# Surrogate-model predictions for possibly hypothetical materials (not first-principles results)

Al2 Sb6 Sr5 [Pnma], interstitial H, defect formation energy minimized over growth conditions / ML-r²SCAN+rVV10 with HSE06 band edges (remark: further charges may be stable) / ΔHf (EF = E_VBM + Eg/2): 1.11 eV
interface of Ca0.5Sr0.5SnO3 with BiSc0.75Al0.25O3 on a (001) SrTiO3 substrate / an ML model of a dielectric-dependent hybrid+SOC (remark: this method failed a lab check) / VBO (first layer relative to the second layer): -1.74 eV
YFe12B6 [R-3m], (10-11) surface / ML-r2SCAN / surface energy: 2.48 J/m²
Cd2Si2AsP3 [C2], at 300 K / ML-r2SCAN / phonon thermal conductivity of the isotopically pure crystal: 10.6 W/mK
Ge1 K2 O1 S1 Se1 [C2/m] / ML-r²SCAN+rVV10 / electron effective mass m*: 0.43 mₑ
amorphous La₀.₆P₀.₄O₁.₉ in contact with 1L-WSe₂ / ML-r²SCAN with hybrid band edges (remark: a learned potential made the glass; this method failed a lab check) / CBO (insulator relative to the semiconductor): 2.98 eV
Ba2 Be1 Cd3 Nb4 O16 [P1̄], at a temperature of 300 K / ML-r2SCAN / phonon thermal conductivity of the isotopically pure crystal: 1.55 W/mK
Na2ZrS3 [C2/m] / ML-r2SCAN / electronic part of the relative permittivity at the r²SCAN level: 5.52
interface of Ba₀.₅Sr₀.₅Zr₀.₅Sn₀.₅O₃ with Ba₀.₅Pb₀.₅Zr₀.₅Hf₀.₅O₃, strained to Ba₀.₅Pb₀.₅Zr₀.₅Hf₀.₅O₃ (001) / an ML model of a dielectric-dependent hybrid+SOC (remark: this method failed a lab check) / VBO (first layer relative to the second layer): -0.91 eV
(101) lithium platinate surface [Pnma] / ML-r²SCAN+rVV10 / surface energy: 1.45 J/m²
Br6 H8 N2 Po1 [Fm3̄m] / ML-r²SCAN+rVV10 / mh*: 1.29 mₑ
Ag7 Cu2 Pt2 S2 [P6₃/m] / ML-r2SCAN / ρ(300 K): 23.8 μΩ cm
Fe2 La5 Te2 [Cmce] / ML-HSE06 with spin-orbit coupling / estimated bandgap energy: 0.00 eV
amorphous In₀.₆Bi₀.₄O₁.₅ in contact with GaN / ML-r²SCAN with hybrid band edges (remark: a learned potential made the glass; this method failed a lab check) / CBO (insulator relative to the semiconductor): -0.27 eV
cubic Ag (100) on top of trigonal Ge₂Sb₂Te₅ (0001) / ML-r²SCAN+rVV10 with HSE06 band edges (remark: this method failed a lab check) / Schottky barrier Φn: -0.08 eV
interface of Al₀.₁₂₅Ga₀.₈₇₅As₀.₃₇₅Sb₀.₆₂₅ with MgSe, strained to InP (001) / ML-HSE06+SOC (remark: this method failed a lab check) / CBO (second layer relative to the first layer): 0.28 eV